Surrogate-model predictions

Compound, Symmetry, System, Functional, Remark, Result
B4 ZnO, -, niobium–carbon complex (Nb(Zn)–C(i)), estimated HSE06, shallow levels aren't counted, (3+/4+) thermodynamic transition level above the valence band edge 0.1 eV
alpha-Al2O3, R-3c, Fe on Al's site next to interstitial N, estimated HSE06, shallow levels aren't counted, (2-/-) thermodynamic transition level below the conduction band edge 3.09 eV